Surrogate-model predictions

polar orthorhombic HfO2, Sn atom occupying a Hf site beside Be substituting for Hf / estimated HSE06 (remark: shallow levels aren't counted) / energy of the +1/0 transition below the conduction band bottom: 5.17 eV
wurtzite GaN, As on the N site paired with a Fe_i interstitial / ML-HSE06 (remark: shallow levels aren't counted) / +3/+2 thermodynamic level below the CBM: 3.02 eV
bulk 2H-WSe2, one Na atom in place of a host W atom next to Ti on the W sublattice / ML-HSE06 (remark: shallow levels aren't counted) / ε(-1/-2) measured down from the conduction band edge: 0.63 eV
β-Ga2O3 (C2/m), F replacing an O atom paired with a Nb atom occupying a Ga site / ML-estimated HSE06 (remark: shallow levels aren't counted) / energy of the +3/+2 transition below the conduction band bottom: 1.82 eV
hafnon (HfSiO4), Lu-on-Hf substitution paired with Ag at a site normally held by Si at nearest-neighbour distance / ML-HSE06 (remark: shallow levels aren't counted) / energy of the -3/-4 transition below the conduction band bottom: 3.91 eV
zircon, ZrSiO4, nearest-neighbour configuration of the C-on-Si substitution and Sc at a site normally held by Zr / surrogate HSE06 (remark: shallow levels aren't counted) / depth of the +1/0 level below the CBM: 6.16 eV
2H-MoS2 (P63/mmc), C_S-Mg_Mo pair / ML-HSE06 (remark: shallow levels aren't counted) / CBM-referenced depth of ε(-2/-3): 0.13 eV
rutile SnO2, substitutional Li on the Sn site adjacent to the Be-on-Sn substitution / estimated HSE06 (remark: shallow levels aren't counted) / distance of the -2/-3 level below the conduction band: 0.9 eV
α-quartz SiO2, K_Si-Mg_Si pair / surrogate HSE06 (remark: shallow levels aren't counted) / charge transition level (-1/-2) below the conduction band minimum: 4 eV
sinoite (Si2N2O), one Sc atom in place of a host Si atom immediately neighbouring Ga on the Si sublattice / ML-predicted HSE06 (remark: shallow levels aren't counted) / transition level below conduction band (-1/-2): 4.57 eV
diamond cubic silicon (Fd-3m), pair made of the vanadium interstitial and the vanadium interstitial / estimated DFT-HSE06 (remark: shallow levels aren't counted) / E_CBM - E(+1/0): 0.41 eV
periclase (MgO), complex of a Br atom occupying an O site and a H interstitial / surrogate HSE06 (remark: shallow levels aren't counted) / +2/0 thermodynamic level below the CBM: 2.18 eV
α-Al2O3, Lu on Al's site next to Sc on Al's site / estimated HSE06 (remark: shallow levels aren't counted) / 0/-2 transition level relative to the CBM (downward): 0.53 eV
4H-SiC, Sc on Si's site next to interstitial N / ML-HSE06 (remark: shallow levels aren't counted) / CBM-referenced depth of ε(+2/+1): 3.02 eV
tetragonal SrTiO3, Sn atom occupying a Sr site beside a Cd atom occupying a Sr site / surrogate HSE06 (remark: shallow levels aren't counted) / distance of the +2/0 level below the conduction band: 0.76 eV
cubic CaF2, Sn on Ca's site next to interstitial F / ML-estimated HSE06 (remark: shallow levels aren't counted) / energy of the +2/+1 transition below the conduction band bottom: 8.76 eV
rhombohedral perovskite LaAlO3, one N atom in place of a host O atom with the Ge-on-Al substitution as its nearest neighbour / ML-estimated HSE06 (remark: shallow levels aren't counted) / ε(+5/+4) measured down from the conduction band edge: 5.02 eV
zinc-blende GaAs (F-43m), interstitial Cl next to interstitial Li / estimated HSE06 (remark: shallow levels aren't counted) / energy of the +2/0 transition below the conduction band bottom: 0.94 eV
bixbyite Y2O3, Fe_Y substitutional defect paired with one Ge atom in place of a host Y atom at nearest-neighbour distance / surrogate HSE06 (remark: shallow levels aren't counted) / ε(0/-2) measured down from the conduction band edge: 1.81 eV